Learned estimates of DFT results for materials that may not exist.

1. Cs<sub>2</sub>ZrPd<sub>3</sub>O<sub>9</sub> (space group P-1, no. 2): ML-HSE06 electronic permittivity 4.54
2. Sc<sub>5</sub>Ta<sub>2</sub>B<sub>12</sub> (space group Immm, no. 71), paired B-on-Sc and Sc-on-B antisites, charge: 0: ML-r²SCAN energy to exchange two nearby atoms 8.58 eV